# Properties predicted by machine learning for materials that may not exist (not first-principles results)

* orthorhombic Ba₃MgSi₂ (Ibam), aluminum incorporated on the magnesium sublattice: ML-r2SCAN with HSE06 band edges (remark: further charges may be stable) transition level above valence band (+1/0) 0.32 eV
* triclinic ordered Hg₁.₅Cd₀.₅RhSCl₃ (P1̄), (1 0 0) slab: ML-r²SCAN ionization energy 6.12 eV
* tetragonal BaSr₄LaTiGe₄Pd₄ (P4̄m2): ML-r²SCAN bulk modulus 47.4 GPa
* Sn₀.₇₁Lu₀.₂₉O₁.₅₉N₀.₁₇₇ glass: ML-r²SCAN (remark: a learned potential made the glass) static dielectric constant 16.4
* rhombohedral Sc₂Te₃ (R3̄), tellurium interstitial migration, ion charge: 1, path: the easiest: ML-HSE06 on a learned potential's paths migration barrier 0.43 eV
* Mn (I-43m), dilute W solute: ML-r²SCAN heat of solution from its element 0.30 eV
* orthorhombic ordered PbZr₀.₂Ti₀.₈O₃ (Cmm2), germanium incorporated on the zirconium sublattice, optimal growth conditions for forming the defect: ML-r2SCAN with HSE06 band edges (remark: further charges may be stable) formation energy with Fermi level in mid gap 0.36 eV
* monoclinic K₃Tl₅Zn₅Ag₂F₂₀ (P2₁/m): ML-r²SCAN electron effective mass 0.97 electron masses
* PbTiO₃/NaNbO₃ heterojunction, pseudomorphic on SrTiO₃(001): an ML model of a dielectric-dependent hybrid + spin-orbit coupling (remark: this method failed a lab check) electron barrier from the first layer into the second -0.19 eV
* interface between TaPd₃ and c-BN (110): ML-r2SCAN with HSE06 band edges (remark: this method failed a lab check) electron barrier 2.90 eV
* orthorhombic CdInAsS (Pca2₁), (1 1 0) slab: ML-r2SCAN+rVV10 surface energy 0.55 J/m²
* tetragonal CaPdIn₄ (I4/mcm): ML-r²SCAN plasma frequency 4.57 eV
* orthorhombic ScHgGaSe₃ (C222₁): ML-r²SCAN bulk modulus 28.6 GPa
* orthorhombic Y₂Ni₄GeAs₃ (Amm2): ML-r²SCAN bulk modulus 131 GPa
* a-SiO₂/(Li,Th)O_x/a-HfO₂ (Li:Th = 50:50 in the interlayer): ML-r²SCAN (remark: a learned potential made the glass; this method failed a lab check; the HfO2 is largely crystalline) threshold shift -0.705 V
* Ni₄₉Al₄₇H₄ glass (2.841 g/cc): ML-r²SCAN (remark: a learned potential made the glass) static dielectric constant 15.5
* monoclinic Mn₂Si₄GeBiN₁₀ (C2/m): ML-r²SCAN electron effective mass 1.76 electron masses
* 86.4SiO₂·9.1Ta₂O₅·4.5Y₂O₃ glass: an ML model of a learned potential density 3.19 g/cm³
* orthorhombic LaAl₂N₃ (Cmc2₁): ML-HSE06 with spin-orbit coupling where it matters, averaged at 300 K, over all directions mean hole mass in HSE06 1.31 mₑ
* WO3 (P63/m), (12-30) surface: ML-r²SCAN surface energy 0.32 J/m²
* Sb-doped Ag at 500 K: ML-r²SCAN free energy of segregation to grain boundaries -0.18 eV
* a-SiO₂/(U,Dy)O_x/a-HfO₂ (U:Dy = 75:25 in the interlayer): ML-r²SCAN (remark: a learned potential made the glass; this method failed a lab check; the HfO2 is largely crystalline) threshold shift -0.186 V
* triclinic La₁₇Am₆SnO₃₆ (P1): ML-HSE06 estimated band gap 1.46 eV
* Sr5Hf2Zr3Si5O25 (P-1), (-114) surface: ML-r2SCAN+rVV10 ionization energy 6.13 eV